Machine-learning estimates, not calculations

{"compound": "Hf0.5Zr0.5O2 in hafnia's polar orthorhombic form, with Hf and Zr in alternate (001) planes", "system": "nearest-neighbor pair of an extra, interstitial K atom and W in place of one Zr atom", "method": "estimated HSE06", "binding energy (positive if they attract) (W_Zr(+2) + K_i(+1) → W_Zr–K_i(+3)) [eV]": 0.01}
{"compound": "orthorhombic Si2N2O", "system": "nearest-neighbor pair of substitutional Al on the Si sublattice and Ag on the Si site", "method": "estimated HSE06", "binding energy (positive if they attract) (Ag_Si(+1) + Al_Si(0) → Ag_Si–Al_Si(+1)) [eV]": 0.6}
{"compound": "rutile TiO2", "system": "Si on the Ti site paired with a Cr_i interstitial", "method": "surrogate HSE06", "pair binding energy at total charge +2 [eV]": 0.38}
{"compound": "wurtzite AlN", "system": "nearest-neighbour configuration of a single N vacancy and interstitial Be", "method": "ML-estimated HSE06", "binding energy for E_F pinned at mid-gap [eV]": -0.01}
{"compound": "diamond cubic Si", "space_group": "Fd-3m", "system": "Co_i-Li_i pair", "method": "ML-HSE06", "binding energy of the 0 complex [eV]": 0.27}
{"compound": "HfO2", "space_group": "Pca21", "system": "nearest-neighbour pair of Se at a site normally held by O and the Cu interstitial", "method": "estimated HSE06", "pair binding energy for a Fermi level at the conduction band's bottom [eV]": 0.69}
{"compound": "α-Al2O3", "space_group": "R-3c", "system": "Br at a site normally held by O in the first coordination shell of substitutional As on the Al site", "method": "ML-HSE06", "Fermi-level-dependent binding energy at the valence band's top [eV]": -0.72}
{"compound": "beta-Ga2O3", "space_group": "C2/m", "system": "Li-on-Ga substitution next to a single Cd atom replacing Ga", "method": "estimated HSE06", "binding energy when E_F lies at the host's own trapped hole's level [eV]": 0.68}
{"compound": "beta-Si3N4", "system": "single B atom replacing Si and interstitial Cr side by side", "method": "ML-HSE06", "binding energy (Fermi level at the valence band's top) [eV]": 2.06}
{"compound": "alpha-quartz SiO2", "space_group": "P3221", "system": "Al_Si-Li_Si complex", "method": "estimated HSE06", "pair binding energy for a Fermi level at mid-gap [eV]": -0.38}
{"compound": "4H-SiC", "system": "Cd substituting for C paired with P substituting for Si", "method": "ML-estimated HSE06", "stabilization energy of the pair in Cd_C(-2) + P_Si(+1) → Cd_C–P_Si(-1) [eV]": 1.87}
{"compound": "fluorite CeO2", "system": "B at a Ce site next to Mo at a Ce site", "method": "ML-estimated HSE06", "stabilization energy of the pair in B_Ce(-1) + Mo_Ce(-1) → B_Ce–Mo_Ce(-2) [eV]": 0.48}
{"compound": "zinc-blende GaAs", "system": "1NN complex of substitutional Si on the Ga site with Te on the As sublattice", "method": "ML-HSE06", "binding energy (positive if they attract) (Si_Ga(+1) + Te_As(+1) + 2 e⁻ → Si_Ga–Te_As(0)) [eV]": -0.25}
{"compound": "CuAu-I ordered InGaAs2", "space_group": "P-4m2", "system": "B on the Ga sublattice directly beside Cu at an interstitial site, an ordered alloy", "method": "estimated HSE06", "binding energy at E_F = mid-gap [eV]": 0.08}
{"compound": "hafnon, HfSiO4", "system": "Cd substituting for Si in the first coordination shell of In on the Hf sublattice", "method": "ML-predicted HSE06", "charge-neutral pair binding energy [eV]": 0.84}
{"compound": "germanium", "system": "As_Ge substitution next to an extra, interstitial chromium atom", "method": "ML-predicted HSE06", "energy gain upon As_Ge(+1) + Cr_i(+1) → As_Ge–Cr_i(+2) [eV]": -0.18}
{"compound": "rhombohedral LaAlO3", "system": "substitutional Ge on the Al site adjacent to one N atom in place of a host O atom", "method": "ML-predicted HSE06", "binding energy (Fermi level at the valence band's top) [eV]": -0.66}
{"compound": "quartz-type GeO2", "system": "complex of sodium at a germanium site and a sodium interstitial", "method": "estimated HSE06", "pair binding energy (Na_Ge(-3) + Na_i(+1) → Na_Ge–Na_i(-2)) [eV]": 3}
{"compound": "h-BN", "system": "nearest-neighbour pair of a vacancy left by a missing N atom and substitutional Sc on the B site", "method": "ML-HSE06", "binding energy for Sc_B(0) + v_N(0) → Sc_B–v_N(0) [eV]": 3.5}
{"compound": "monoclinic ZrO2", "space_group": "P21/c", "system": "complex of As on the Zr site and an In_Zr substitution", "method": "ML-estimated HSE06", "fixed-charge binding energy for As_Zr(+1) + In_Zr(+1) → As_Zr–In_Zr(+2) [eV]": 0.29}
{"compound": "SiGe, ordered as zinc blende (the real alloy is random)", "system": "C_Si substitution next to Pd replacing a Si atom", "method": "estimated HSE06", "neutral binding energy [eV]": 0.22}
{"compound": "wurtzite GaN", "system": "1NN complex of Ni substituting for Ga with a single Ba atom replacing Ga", "method": "ML-HSE06", "binding energy with the Fermi level at mid-gap [eV]": -0.01}
{"compound": "cubic Sc2O3", "space_group": "Ia-3", "system": "vacancy of Sc next to interstitial Li", "method": "ML-predicted HSE06", "energy released by the reaction v_Sc(+1) + Li_i(+1) → v_Sc–Li_i(+2) [eV]": 1.19}
{"compound": "rock-salt MgO", "system": "single O vacancy in the first coordination shell of La at a site normally held by Mg", "method": "ML-predicted HSE06", "charge-conserving binding energy for La_Mg(+1) + v_O(0) + e⁻ → La_Mg–v_O(0) [eV]": 0.81}
{"compound": "zinc-blende AlAs", "system": "nearest-neighbor pair of a Ni_i interstitial and an Al interstitial", "method": "ML-predicted HSE06", "binding energy in the neutral charge state [eV]": 0.42}
{"compound": "zincite (ZnO)", "system": "Ag on Zn's site next to Ga on O's site", "method": "estimated HSE06", "binding energy in the neutral charge state [eV]": 2.72}
{"compound": "2H-WSe2", "system": "1NN complex of a single O atom replacing Se with an interstitial Co atom", "method": "estimated HSE06", "binding energy (positive if they attract) (Fermi level at the conduction band's bottom) [eV]": 0.09}
{"compound": "3C-GaP", "system": "Be_Ga-O_i complex", "method": "estimated HSE06", "E_B (neutral) [eV]": 0.38}
{"compound": "crystalline InGaZnO4, with Ga and Zn ordered in rows", "system": "P_O-Sn_Ga pair", "method": "estimated HSE06", "binding energy (positive if they attract) (P_O(-1) + Sn_Ga(+1) → P_O–Sn_Ga(0)) [eV]": 0.76}
{"compound": "tetragonal SrTiO3", "space_group": "I4/mcm", "system": "B on Sr's site next to Mg on Ti's site", "method": "ML-estimated HSE06", "binding energy (positive if they attract) (Fermi level at mid-gap) [eV]": 0.36}
{"compound": "zircon-type ZrSiO4", "system": "1NN complex of the Sc-on-Zr substitution with substitutional La on the Zr site", "method": "surrogate HSE06", "E_B (neutral) [eV]": 0.43}
{"compound": "rutile SnO2", "system": "Zn occupying one Sn site next to the Sc_Sn substitutional defect", "method": "ML-estimated HSE06", "energy released by the reaction Sc_Sn(0) + Zn_Sn(+1) → Sc_Sn–Zn_Sn(+1) [eV]": 1.12}